ML-r²SCAN predicts that the (100) surface of MgZr2N4 (space group Pnma) has a γ_surf of 1.02 J/m^2.